Machine-learning estimates, not calculations

surrogate HSE06 gives a complex of substitutional Cu on the Hf sublattice and Ge at a Hf site in HfSiO4 (I41/amd) a reaction energy gain for Cu_Hf(-2) + Ge_Hf(0) → Cu_Hf–Ge_Hf(-2) of 0.33 eV.
surrogate HSE06 gives a nearest-neighbor pair of a Fe_i interstitial and a Ge_La substitution in hexagonal La2O3 an energy lowering upon pairing, Ge_La(+1) + Fe_i(0) → Ge_La–Fe_i(+1) of 1.03 eV.
estimated HSE06 gives a boron atom occupying a silicon site next to carbon substituting for nitrogen in β-Si3N4 a complex binding energy for total charge -2 of -0.94 eV.
ML-HSE06 gives a Be_In substitution paired with interstitial sodium in zinc-blende InP (F-43m) a binding energy (positive if they attract) (Be_In(-1) + Na_i(+1) → Be_In–Na_i(0)) of 0.39 eV.
surrogate HSE06 gives substitutional Cl on the C sublattice beside Al at a C site in 4H-SiC a binding energy (positive if they attract) (Fermi level at the valence band's top) of -0.71 eV.
ML-predicted HSE06 gives cadmium in place of one zinc atom next to a chlorine atom at an interstitial site in wurtzite ZnO a binding energy (positive if they attract) (Cd_Zn(0) + Cl_i(+1) → Cd_Zn–Cl_i(+1)) of 0.12 eV.
estimated HSE06 predicts that a complex of Al at a Ga site and a Fe atom occupying a Ga site in zinc-blende GaP has a complex binding energy, Al_Ga(0) + Fe_Ga(0) → Al_Ga–Fe_Ga(0) of 0.05 eV.
estimated HSE06 gives a nearest-neighbor pair of tellurium on the germanium site and bismuth in place of one germanium atom in alpha-Ge a pair binding energy (Bi_Ge(+1) + Te_Ge(+2) → Bi_Ge–Te_Ge(+3)) of -0.69 eV.
surrogate HSE06 predicts that a complex of the B_Ga substitutional defect and a single F interstitial at nearest-neighbour separation in zinc-blende GaAs (F-43m) has a E_B (neutral) of 0.25 eV.
ML-estimated HSE06 predicts that the La_Al-Sr_Al complex in alpha-Al2O3 (R-3c) has a binding energy associated with La_Al(+1) + Sr_Al(+1) → La_Al–Sr_Al(+2) of 0.43 eV.
surrogate HSE06 gives a complex of a gallium atom at an interstitial site and interstitial oxygen in β-Ga2O3 (C2/m) a binding energy with pair and constituents neutral of 4.15 eV.
ML-estimated HSE06 gives In on B's site next to Nb on B's site in cubic BN a binding energy (positive if they attract) (In_B(0) + Nb_B(0) → In_B–Nb_B(0)) of 0.4 eV.
surrogate HSE06 predicts that a complex of P at a site normally held by Ge and the Ga_Ge substitutional defect at nearest-neighbour separation in α-quartz GeO2 (P3121) has a binding energy with pair and constituents neutral of 5.22 eV.
ML-estimated HSE06 gives a nearest-neighbor pair of zirconium at a beryllium site and copper replacing a beryllium atom in wurtzite BeO a binding energy (positive if they attract) (Cu_Be(-1) + Zr_Be(+2) → Cu_Be–Zr_Be(+1)) of 1.69 eV.
ML-estimated HSE06 predicts that the Hf_Mo-P_S complex in bulk 2H-MoS2 has a binding energy with the Fermi level at mid-gap of -0.54 eV.
ML-HSE06 predicts that B on Hf's site next to interstitial C in monoclinic HfO2 (P21/c) has a complex binding energy with E_F at mid-gap of 3.78 eV.